Estimates for ideal, clean interfaces

| Compound | Method | Remark | Work of separation [J/m²] |
|---|---|---|---|
| rhombohedral Ga2O3 (10-11) deposited on rhombohedral BaTiF6 (01-12) | ML-estimated r2SCAN+rVV10 | - | 0.72 |
| cubic TiRu (100) deposited on hexagonal V2AlC (0001) | ML-estimated r2SCAN+rVV10 | - | 5.31 |
| trigonal SiO2 (10-10) deposited on orthorhombic BiGaO3 (010) | ML-estimated r2SCAN+rVV10 | - | 1.46 |
| hexagonal Co (0001) deposited on hexagonal AuSn (10-11) | ML-estimated r2SCAN+rVV10 | - | 2.84 |
| orthorhombic Co2Si (001) deposited on cubic YMg (100) | ML-estimated r2SCAN+rVV10 | - | 3.82 |
| cubic LaSe (100) deposited on tetragonal Ta4N5 (001) | ML-estimated r2SCAN+rVV10 | - | 1.38 |
| hexagonal Be (0001) deposited on cubic ZnGa2O4 (111) | ML-estimated r2SCAN+rVV10 | this method failed a lab check: work of separation | 2.53 |
| P42/mnm CrO2(110) on Cmcm YSi(111) | ML-estimated r2SCAN+rVV10 | - | 2.98 |
| orthorhombic PtGe2 (010) deposited on hexagonal Lu (0001) | ML-estimated r2SCAN+rVV10 | - | 3.19 |
| Y(0001) on Ti2N(101) (anti-rutile structure) | ML-estimated r2SCAN+rVV10 | this method has passed no lab check, and failed one on pairs that react | 2.63 |
| Al3Sc (111)/NbC (001) (rock salt type) interface | ML-estimated r2SCAN+rVV10 | this method has passed no lab check, and failed one on pairs that react | 2.13 |
| P6/mmm HfB2(0001) on R-3 CrBr3(0001) | ML-estimated r2SCAN+rVV10 | this method failed a lab check: work of separation | 1.61 |
| cubic PdCu3 (110) deposited on orthorhombic Ge2ON2 (110) | ML-estimated r2SCAN+rVV10 | this method failed a lab check: work of separation | 2.01 |
| Ce(001) on SrF2(110) (fluorite structure) | ML-estimated r2SCAN+rVV10 | this method failed a lab check: a work of adhesion's change between two substrates | 0.67 |
| Fm-3m VH2(110) on I4/mmm ZrAl3(001) | ML-estimated r2SCAN+rVV10 | - | 2.75 |
| cubic ScPt3 (100) deposited on monoclinic ZnAs2 (100) | ML-estimated r2SCAN+rVV10 | this method failed a lab check: work of separation | 2.47 |
| TiSi2 (111) [Fddd] deposited on tetragonal In (101) | ML-estimated r2SCAN+rVV10 | - | 1.23 |
| cubic TiRe (110) deposited on monoclinic Ta6S (10-1) | ML-estimated r2SCAN+rVV10 | - | 4.57 |
| trigonal Sc2C (0001) deposited on orthorhombic ScSi (010) | ML-estimated r2SCAN+rVV10 | - | 1.9 |
| Al (001)/O-terminated PtCoO2 (0001) (delafossite type) interface | ML-estimated r2SCAN+rVV10 | this method has passed no lab check, and failed one on pairs that react | 4.35 |
| Pm-3m ZrIr3(100) on Pm-3m NbIr3(100) | ML-estimated r2SCAN+rVV10 | - | 8.01 |
| cubic MgAg (111) deposited on hexagonal Pt2B (0001) | ML-estimated r2SCAN+rVV10 | - | 3.14 |
| rhombohedral NiCl2 (0001) deposited on SiO2 (001) [P41212] | ML-estimated r2SCAN+rVV10 | - | 0.3 |
| cubic Cu (111) deposited on cubic Nb (100) | ML-estimated r2SCAN+rVV10 | - | 3.45 |
| hexagonal Mo2GaC (0001) deposited on cubic ScRh3 (100) | ML-estimated r2SCAN+rVV10 | - | 5.65 |
| R-3 NiTiO3(10-11) on P212121 ZnO2H2(001) | ML-estimated r2SCAN+rVV10 | - | 1.32 |
| tetragonal Bi2O2Se (101) deposited on cubic Li2O (111) | ML-estimated r2SCAN+rVV10 | - | 0.57 |
| orthorhombic Ni2Si (100) deposited on orthorhombic Zn2PN3 (100) | ML-estimated r2SCAN+rVV10 | this method failed a lab check: work of separation | 1.99 |
| hexagonal Tc (10-11) deposited on tetragonal Mo2N (001) | ML-estimated r2SCAN+rVV10 | - | 4.37 |
| orthorhombic TaB (010) deposited on cubic NaF (100) | ML-estimated r2SCAN+rVV10 | this method failed a lab check: work of separation | 1.5 |
| cubic CoGa (110) deposited on orthorhombic Bi2Al4O9 (100) | ML-estimated r2SCAN+rVV10 | this method failed a lab check: work of separation | 0.45 |
| cubic Si (111) deposited on tetragonal CdSiAs2 (110) | ML-estimated r2SCAN+rVV10 | - | 1.69 |